Rough figures, taken from calculations and perturbed at random.

Here the electron barrier from the first layer into the second for the β-AlInₓGa₁₋ₓO₃ (x = 0.25)/β-Al₀.₂₅In₀.₂₅Ga₁.₅O₃ heterojunction, pseudomorphic on β-Ga₂O₃(001) is given by approximate dielectric-dependent hybrid+SOC as about -0.47 eV.
Property: transition level below conduction band (-1/-2); system: the vacancy–H complex (V_Si–Hᵢ) in sinoite (disilicon dinitride oxide) (remark: the host may rearrange around v_Si–H_i(-1)); approximate DFT-HSE06 value: about 3.60 eV.
For Au migration by the interstitial mechanism in In2O3 (Ia-3, bixbyite, charge +1), approximate DFT-HSE06 gives the migration barrier (in all three dimensions) as about 0.8 eV.
The approximate r²SCAN+rVV10 with HSE06 band edges functional places the hole barrier for YH₂(110) [Fm3̄m] on FeAs₂(010) [Pnnm] (remark: this method failed a lab check: a barrier's change between two metals on one substrate) at about 1.1 eV.
Question: For the 2D heterostructure MoSeS/SnSe₂, what is the electron barrier from the lower sheet into the upper in approximate r²SCAN+rVV10 with HSE06 band edges? Answer: 0.5 eV.
In the case of the Ge/Al₀.₆₂₅Ga₀.₃₇₅As₀.₆₈₇₅P₀.₃₁₂₅ heterojunction, pseudomorphic on Ge(110), the hole barrier from the first layer into the second from approximate HSE06+SOC is about 1.04 eV.
Our approximate r²SCAN+rVV10 with HSE06 band edges estimate of the hole barrier for CuAl₂(211) [I4/mcm] on La₂Pd₂O₅(110) [P4₂/m] (remark: this method failed a lab check: a barrier's change between two metals on one substrate) is 2.40 eV.
Using approximate DFT-HSE06, we find that the energy relative to the main interface site (in place of Ge, in the first atomic layer of Ge) for zinc replacing germanium or silicon at the interface between the Ge layer and the Si₀.₂₅Ge₀.₇₅(001) substrate (1.59×10¹⁴ per cm²) (remark: the alloy is an ordered stand-in) is 0.1 eV.
The table lists the approximate DFT-r2SCAN metastable transition level above valence band (+3/+2) for the B–vacancy complex (B_Ga–V_N) in wurtzite gallium(III) nitride as about 0.18 eV.
The top of the highest hop in which the guest moves for migration of the Mg_Be–V_Be pair in wurtzite beryllia (q=-2), according to approximate DFT-HSE06, is 0.61 eV.
Result for migration of the Cl_O–V_O pair in wurtzite beryllia (q=+3) (remark: The guest and the vacancy have formal charges of one sign, so they may repel, and be kept together only by the definition), approximate DFT-HSE06 level, migration barrier (within the (0 0 1) plane): about 2.44 eV.
With exchange and correlation described by approximate DFT-r2SCAN, the solute-vacancy binding energy (positive if they attract) for Ru migration by the vacancy mechanism in Cu (Fm-3m, fcc, on Cu's site, paired with a vacancy of Cu) is about 0.1 eV.
The predicted segregation energy from the bulk for P in a void of the film (site 1, with 4 Ti, 2 Ge and 1 Si as neighbours) at a contact of amorphous Ti0.62(Si,Ge)0.38 on Si0.5Ge0.5, sample 4, using approximate r²SCAN (VASP, relaxed), is -1.11 eV.
